Estimates for ideal, clean interfaces

According to surrogate r2SCAN+rVV10, P-6m2 WN(10-10) on Immm Nb3B4(001) has a work of separation of 3.73 J/m².